The following values are all machine-learning estimates of the named functional's results, rather than calculations or measurements. Some random noise has been added.

For Au(111) in contact with TaSi2(10-11) (C40 structure) across an interface containing 0.13 ML of C (remark: not checked against measurements), ML-predicted r2SCAN gives the relaxed work of separation as about 2.0 J/m2.
The ML-predicted r2SCAN value of the relaxed separation work (lower of the values for leaving the impurity on the film or on the substrate) for the TiN(001)/TiSi-ended Mn5Si3-type Ti5Si3(0001) boundary decorated with 4.9e14 O atoms per square centimetre (remark: not checked against measurements) is 0.9 J/m².
Note on Al3Sc(111) on MgF2(110) (rutile structure) with 11.0 atoms of S per square nanometre trapped beneath the film (remark: this method failed a lab check: a work of adhesion's change between two substrates): film-substrate work of separation (including relaxation, with the impurity remaining on the surface where it is more stable) with ML-predicted r2SCAN+rVV10 is 0.4 J/m².
Modelling the interface between Ru(0001) and molybdite-type MoO3(100) containing an amount of S equivalent to 1/3 ML (remark: not checked against measurements) with ML-predicted r2SCAN, one finds that the relaxed separation work is 0.15 J/m2.
For the Cu(111)/paratellurite-type TeO2(101) boundary decorated with F at a dose of 8.1e14 cm^-2 (remark: this method failed a lab check: a work of adhesion's change between two substrates), the relaxed interfacial work of separation expected from ML-predicted r2SCAN+rVV10 is 0.40 J/m².
The entry for an overlayer of CuZn(110) on Ni2Si(210) (Co2Si structure) with 12.1 S atoms per square nanometre at the buried interface (remark: not checked against measurements) records the ML-predicted r2SCAN relaxed work of adhesion as 1.2 J/m2.
Turning to the Ru(0001)-on-B-ended aluminium diboride-type VB2(0001) interface carrying an amount of O equivalent to 2/3 ML (remark: this method has passed no lab check, and failed one on pairs that react), the ML-predicted r2SCAN+rVV10 relaxed adhesion energy (work per area to split the interface, minimized over which surface keeps the impurity) amounts to about 0.4 J/m2.
Within the ML-predicted r2SCAN approximation, the work of adhesion (energy per area to part the interface into relaxed surfaces, leaving the impurity where the energy is lower) for the Ni(001)/corundum-type Al2O3(11-20) interface with 9.8e14 atoms/cm² of B (remark: not checked against measurements) takes the value 1.0 J/m2.
The ML-predicted r2SCAN+rVV10 number for the work of separation (relaxed, with the impurity staying on whichever surface gives the lower energy) of TiAl(101) on HfO2(-111) (baddeleyite structure) with C at 0.20 monolayer coverage where the two meet (remark: this method failed a lab check: a work of adhesion's change between two substrates) is 1.7 J/m2.
The ML-predicted r2SCAN value of the relaxed separation work for anti-rutile-type Ti2N(111) covered first with a sheet density of 9.3e14 B atoms per cm² and then with Cu(111) (remark: not checked against measurements) is 3.5 J/m².
Here the separation energy per unit area (after relaxation, impurity kept on the side that minimizes the energy) for the Ni(001)/TiN(001) (rock salt structure) stack with O at a coverage of 0.15 ML between the layers (remark: this method has passed no lab check, and failed one on pairs that react) is given by ML-predicted r2SCAN+rVV10 as 2.1 J/m².
The ML-predicted r2SCAN prediction for the relaxed work of separation (impurity left on the energetically preferred surface) of In(101)/ZrO2(210) (polar orthorhombic hafnia structure) with 9.5e14 atoms/cm² of H between film and substrate (remark: not checked against measurements) is 0.1 J/m2.
For a system consisting of Au(111)/Ti-ended tetragonal perovskite-type PbTiO3(100) with N at an areal density of 6.1 nm^-2 between film and substrate (remark: not checked against measurements), the ML-predicted r2SCAN impurity-modified work of separation is 0.0 J/m2.
For the work of adhesion (energy per area to part the interface into relaxed surfaces, leaving the impurity where the energy is lower) for Pd(111) on Si2N2O(110) (sinoite structure) with Cr at 0.47 monolayer coverage trapped beneath the film (remark: this method failed its lab check), the ML-predicted r2SCAN+rVV10 value is 2.7 J/m2.
Using ML-predicted r2SCAN+rVV10, we find that the relaxed film-substrate work of separation for the Rh(111)-on-baddeleyite-type HfO2(001) interface carrying 0.38 ML of S (remark: this method failed a lab check: a work of adhesion's change between two substrates) is about 0.3 J/m².
